Surrogate-model predictions

With ML-estimated r²SCAN+rVV10, we obtain for NiMnSb(100) [F4̄3m] on CdSe(110) [F4̄3m] (remark: this method failed a lab check: work of separation) a work of separation W_sep of 1.33 J m⁻². With ML-estimated r²SCAN+rVV10, we obtain for LaPd₃(111) [Pm3̄m] on BaSnO₃(110) [Pm3̄m] (remark: this method failed a lab check: work of separation) a work of separation W_sep of 1.69 J m⁻². With ML-estimated r²SCAN+rVV10, we obtain for R-3m RbHoO2(10-14) on P21/c Ba2TiO4(10-1) a work of separation W_sep of 0.92 J m⁻². Calculations on RuAl(111) [Pm3̄m] on Zn(101̄0) [P6₃/mmc] with ML-estimated r²SCAN+rVV10 yield a work of separation W_sep of 3.86 J m⁻². With ML-estimated r²SCAN+rVV10, we obtain for WB(001) [I4₁/amd] on Pt(100) [Fm3̄m] a work of separation W_sep of 4.8 J m⁻². With ML-estimated r²SCAN+rVV10, we obtain for Ni₃P(110) [I4̄] on LaSe(100) [Fm3̄m] a work of separation W_sep of 1.93 J m⁻². Calculations on ThN(110) [Fm3̄m] on TiW(110) [Fd3̄m] [bcc (110)] with ML-estimated r²SCAN+rVV10 yield a work of separation W_sep of 3.12 J m⁻². Calculations on Co₂FeAl(111) [Fm3̄m] on Ag₂BaSnS₄(100) [I222] with ML-estimated r²SCAN+rVV10 (remark: this method failed a lab check: work of separation) yield a work of separation W_sep of 2.37 J m⁻². With ML-estimated r²SCAN+rVV10, we obtain for Ni(001) on MoB(110) (α-MoB structure) (remark: this method has passed no lab check, and failed one on pairs that react) a work of separation W_sep of 4.26 J m⁻². With ML-estimated r²SCAN+rVV10, we obtain for YGe(001) [Cmcm] on Cu₂ZnSnS₄(100) [I4̄] (remark: this method failed a lab check: work of separation) a work of separation W_sep of 1.54 J m⁻². Calculations on NdGa₂(101̄2) [P6/mmm] on Al(111) [Fm3̄m] with ML-estimated r²SCAN+rVV10 yield a work of separation W_sep of 1.9 J m⁻². With ML-estimated r²SCAN+rVV10, we obtain for Pm-3m FeCo(110) on P42/mnm MnF2(100) (remark: this method failed a lab check: work of separation) a work of separation W_sep of 0.96 J m⁻². Calculations on Ga₂AsP(001) [P4̄m2] [zincblende (100)] on Cu₂ZnSnSe₄(001) [I4̄] with ML-estimated r²SCAN+rVV10 yield a work of separation W_sep of 1.53 J m⁻². With ML-estimated r²SCAN+rVV10, we obtain for Pm-3m ScPt3(110) on Pm-3m YAg(110) a work of separation W_sep of 4.21 J m⁻². With ML-estimated r²SCAN+rVV10, we obtain for Cu₂O(110) [Pn3̄m] on Lu₂Sn₂O₇(110) [Fd3̄m] a work of separation W_sep of 1.29 J m⁻². With ML-estimated r²SCAN+rVV10, we obtain for Tc(0001) [P6₃/mmc] on BaHBr(001) [P4/nmm] (remark: this method failed a lab check: work of separation) a work of separation W_sep of 0.59 J m⁻². Calculations on P63/mmc Co(0001) on Fm-3m ScS(100) with ML-estimated r²SCAN+rVV10 yield a work of separation W_sep of 2.02 J m⁻². Calculations on Ir(001) on an AlPO₄(101̄2) substrate with ML-estimated r²SCAN+rVV10 (remark: this method failed a lab check: a work of adhesion's change between two substrates) yield a work of separation W_sep of 0.94 J m⁻². With ML-estimated r²SCAN+rVV10, we obtain for P-421c Pd4Se(001) on Cmc21 Bi2SiO5(110) (remark: this method failed a lab check: work of separation) a work of separation W_sep of 1.42 J m⁻². With ML-estimated r²SCAN+rVV10, we obtain for RhSi(111) [P2₁3] on InVO₄(010) [Cmcm] (remark: this method failed a lab check: work of separation) a work of separation W_sep of 1.61 J m⁻². Calculations on Fm-3m Pt(110) on Fm-3m ThGe(100) with ML-estimated r²SCAN+rVV10 yield a work of separation W_sep of 4.17 J m⁻². Calculations on Ni₃Sn₄(100) [C2/m] on LaBO₃(100) [Pnma] with ML-estimated r²SCAN+rVV10 (remark: this method failed a lab check: work of separation) yield a work of separation W_sep of 1.26 J m⁻². Calculations on NdMg₂(111) [Fd3̄m] on Co₂Al₉(101) [P2₁/c] with ML-estimated r²SCAN+rVV10 yield a work of separation W_sep of 2.67 J m⁻². With ML-estimated r²SCAN+rVV10, we obtain for Pm-3n Nb3Sn(111) on Fm-3m NiSi2(111) a work of separation W_sep of 3.43 J m⁻².